Machine-learning estimates, not calculations

Within estimated r2SCAN+rVV10, the tetragonal PaAs2 (001)/half-Heusler ZrCoBi (100) interface (remark: this method failed a lab check: work of separation) is found to have a work of separation of 2 J m⁻². Within estimated r2SCAN+rVV10, the La (001)/TiO2 (100) (rutile type) interface (remark: this method failed a lab check: a work of adhesion's change between two substrates) is found to have a work of separation of 1.9 J m⁻². Within estimated r2SCAN+rVV10, the L12 NbIr3 (111)/hexagonal Na3P (0001) interface (remark: this method failed a lab check: work of separation) is found to have a work of separation of 1.8 J m⁻². the zinc-blende ZnTe (111)B/rhombohedral RbPrSe2 (0001) interface was studied in estimated r2SCAN+rVV10, where its work of separation equals 0.4 J m⁻². the cubic ZrRu (100)/cubic LaNi2 (100) interface was studied in estimated r2SCAN+rVV10, where its work of separation equals 3.5 J m⁻². the A15 Nb3Au (100)/monoclinic ZrTe3 (001) interface was studied in estimated r2SCAN+rVV10, where its work of separation equals 2.2 J m⁻². Pm-3m YZn(100) on Pm-3n Mo3Si(100) was studied in estimated r2SCAN+rVV10, where its work of separation equals 3.9 J m⁻². Within estimated r2SCAN+rVV10, the orthorhombic FeAl6 (001)/cubic Mo3Si (110) interface is found to have a work of separation of 4.7 J m⁻². Within estimated r2SCAN+rVV10, Fd-3m Ge(110) on P63/mmc CaIn2P2(10-10) is found to have a work of separation of 0.9 J m⁻². Within estimated r2SCAN+rVV10, the cubic TiW (110) [bcc (110)]/trirutile MgSb2O6 (100) interface (remark: this method failed a lab check: work of separation) is found to have a work of separation of 4.5 J m⁻². Within estimated r2SCAN+rVV10, the orthorhombic CaTiO3 (100)/tetragonal ZnSiAs2 (110) interface is found to have a work of separation of 1.4 J m⁻². Within estimated r2SCAN+rVV10, P63/mcm Hf5Ge3(0001) on P4/mmm MnPd(110) is found to have a work of separation of 3.4 J m⁻². the cubic BaSnO3 (110)/cubic ScF3 (100) interface was studied in estimated r2SCAN+rVV10, where its work of separation equals 1.9 J m⁻². Within estimated r2SCAN+rVV10, the cubic PtSn2 (111)/α-B6O (10-11) interface (remark: this method failed a lab check: work of separation) is found to have a work of separation of 2 J m⁻². Within estimated r2SCAN+rVV10, the tetragonal MoSi2 (001)/hexagonal Hf (10-11) interface is found to have a work of separation of 4.2 J m⁻². Within estimated r2SCAN+rVV10, the tetragonal Pd4Se (100)/tetragonal SnF4 (001) interface (remark: this method failed a lab check: work of separation) is found to have a work of separation of 0.5 J m⁻². Within estimated r2SCAN+rVV10, Cmcm MgTi2O5(001) on P4/nmm CaHCl(001) is found to have a work of separation of 0.3 J m⁻². K(110) on CoSi2(110) (fluorite structure) was studied in estimated r2SCAN+rVV10 (remark: this method has passed no lab check, and failed one on pairs that react), where its work of separation equals 1.3 J m⁻². Fm-3m SrS(100) on R-3 CrCl3(0001) was studied in estimated r2SCAN+rVV10, where its work of separation equals 0.3 J m⁻². P63/mmc Nb2AlC(10-10) on P63/mmc Sm(0001) was studied in estimated r2SCAN+rVV10, where its work of separation equals 2.6 J m⁻². Within estimated r2SCAN+rVV10, the rhombohedral RbLuSe2 (10-14)/trigonal CaCd2Sb2 (0001) interface is found to have a work of separation of 0.6 J m⁻². Within estimated r2SCAN+rVV10, the cubic NbC (100)/hexagonal Mg (0001) interface is found to have a work of separation of 1.5 J m⁻². the β-Ta2N (10-10)/cubic SrHg (110) interface was studied in estimated r2SCAN+rVV10, where its work of separation equals 2.2 J m⁻². the rhombohedral RbIO3 (11-20)/cubic GaN (110) interface was studied in estimated r2SCAN+rVV10, where its work of separation equals 1 J m⁻². Within estimated r2SCAN+rVV10, the cubic YZn (111)/cubic TiPtSn (100) interface (remark: this method failed a lab check: work of separation) is found to have a work of separation of 2.6 J m⁻². Within estimated r2SCAN+rVV10, the hexagonal WB2 (0001)/fcc Rh (100) interface is found to have a work of separation of 6.5 J m⁻². Within estimated r2SCAN+rVV10, Zr(0001) on ScPO4(100) (zircon structure) (remark: this method failed a lab check: a work of adhesion's change between two substrates) is found to have a work of separation of 1.4 J m⁻². Within estimated r2SCAN+rVV10, the cubic ScPt3 (111)/monoclinic Ta2O5 (100) interface (remark: this method failed a lab check: work of separation) is found to have a work of separation of 1.7 J m⁻². Within estimated r2SCAN+rVV10, P63/mmc Pt2B(10-10) on P4/mmm MnPd(110) is found to have a work of separation of 3.3 J m⁻². Within estimated r2SCAN+rVV10, the cubic ThN (100)/cubic CsCl (100) interface (remark: this method failed a lab check: work of separation) is found to have a work of separation of 0.5 J m⁻². the cubic Mo3Si (111)/rhombohedral Pt2Te3 (0001) interface was studied in estimated r2SCAN+rVV10, where its work of separation equals 2.3 J m⁻². I4/mcm Mo5Si3(100) on I4/mmm PbF4(001) was studied in estimated r2SCAN+rVV10 (remark: this method failed a lab check: work of separation), where its work of separation equals 5.2 J m⁻².